Estimates for ideal, clean interfaces

We ran estimated r2SCAN+rVV10 on F-43m LuNiSb(110) on R-3m CsICl2(10-11) and found that its separation work is 2.1 J/m^2.
When the LuRh2 (110) (Fd-3m)/ZnGeP2 (110) (I-42d) interface is calculated with estimated r2SCAN+rVV10 (remark: this method failed a lab check: work of separation), the separation work is 3.1 J/m^2.